ML estimates for known or invented materials:

NbMgPt (space group P-62m, #189) was studied in ML-r2SCAN meta-GGA, where its reflectance at the dip equals 51 %.
In2Sn4BiTeSe3 (space group R-3m, #166) was studied in ML-r²SCAN+rVV10, where its reflectance at the dip equals 53 %.